A fitted model's guesses (not simulated directly):

When the InP(001)/TiCu₂Al interface is calculated with ML-r2SCAN, the interfacial energy is 0.53 J/m2.